Machine-learning estimates, not calculations

According to ML-r²SCAN+rVV10, the hexagonal Dy(0001)/trigonal CaMg₂N₂(0001) interface (remark: this method failed a lab check: work of separation) has a work of separation of 1.71 J/m².
According to ML-r²SCAN+rVV10, the cubic LaRu₂(111)/tetragonal Ba₄Sb₂O(101) interface (remark: this method failed a lab check: work of separation) has a work of separation of 1.37 J/m².